Approximate values from a learned model for possibly hypothetical materials (not first-principles results).

K(110)/HfSiO4(100) (zircon type) by ML-r²SCAN+rVV10 with HSE06 band edges → n-type Schottky barrier height 1.52 eV
NiAl(110)/BaO-terminated BaTiO3(001) (cubic perovskite type) by ML-r²SCAN+rVV10 with HSE06 band edges → n-type Schottky barrier height 0.48 eV